The following values are all machine-learning estimates of the named functional's results, rather than calculations or measurements. Some random noise has been added.

The ML-r²SCAN segregation energy (final minus initial energy as the dopant leaves the semiconductor interior for the best interface site) for interstitial Cl at the interface of ScNi5 on SiGe(110) (remark: an idealized interface) is -2.96 eV.
For the dopant segregation energy for one Sc atom in an interstitial position where ScNi2Ga (relaxed from COD 1523490) meets Si(111) (remark: an idealized interface), the ML-r²SCAN value is about -2.8 eV.
The ML-HSE06 E_b (isolated defects minus complex) for neutral pair from neutral constituents for the chlorine interstitial complexed with the chlorine interstitial (Cl_i–Cl_i) in α-Ge is -0.07 eV.
With the ML-HSE06 functional, the binding energy (positive if they attract) (between neutral defects) for interstitial H next to interstitial Ti in hexagonal La2O3 (P-3m1) works out to 1.5 eV.
Density functional theory with ML-HSE06 puts the E_b (isolated defects minus complex) for neutral defects for the Clᵢ–Fᵢ center in diamond-cubic Ge (Fd-3m, #227) at 1.3 eV.
